Estimates, from a fitted model

Columns: ML-estimated volume per atom [Å³/atom]; ML-estimated Debye temperature [K]; ML-estimated fusion temperature [K]
Na15Mg3InP8: 24 330 1112
GaTe4As4Se4: 27 190 701
SmMnVO: 15.3 330 1784
Rb6MnC3O6: 21 220 925
Co0.1P2Rh0.9: 14.6 580 1603
Ba2V4Te2H2O17: 13.9 300 1042
SCuGe: 17.6 320 867
K5SiAs3: 31 200 1025
Nd2Sn0.6Ge0.4S5: 22 280 1559
Ba2LiNb3O10: 13.7 410 1715
Cs0.6K0.4MnH2OF4: 13.4 250 706
Sr2Y0.4Tm0.6WO6 (P21/c): 13.8 420 2275
CaSm2O4: 14.7 400 2355
Na3Cl5O2: 22 210 405
NaLaC2O6: 12.2 420 1242
CaMgSbO4F (Cc): 12.2 490 1853